Machine-learning estimates, not calculations

monoclinic ZrO2, Be_Zr-V_Zr pair with charge -6 / ML-predicted r2SCAN / energy barrier for diffusion (excluding formation): 1.85 eV
SiC in P63mc, nickel hopping via vacancies, 4H, on Si's site, paired with a vacancy of Si, charge +1 / ML-predicted r2SCAN / hopping barrier for long-range diffusion: 4.55 eV
AlAs in F-43m, -2 state of interstitial N atoms, zinc-blende / estimated HSE06 / activation energy for migration: 1.55 eV